Machine-learning estimates, not calculations

* InGaZnO4 in P2/m, Li on In's site next to Nb on Ga's site, an ordered alloy: ML-estimated DFT-HSE06 complex binding energy (positive means attraction) for (Li(In)–Nb(Ga))• formed from Li(In)′ + Nb(Ga)•• 0.88 eV
* α-quartz SiO2 in P3221, Zr on Si's site next to interstitial C: ML-estimated DFT-HSE06 complex binding energy (positive means attraction) for (Zr(Si)–C(i))′ formed from Zr(Si)× + C(i)′ 1.1 eV
* hafnon (hafnium orthosilicate), Zn-Zr pair (Zn(Hf)–Zr(Si)): ML-estimated DFT-HSE06 (remark: shallow levels aren't counted) charge-state transition level (-/2-) referenced to the VBM 1.44 eV
* InP in F-43m, Se migration by the interstitial mechanism, zinc-blende, charge +2: estimated DFT-r2SCAN migration barrier 1.21 eV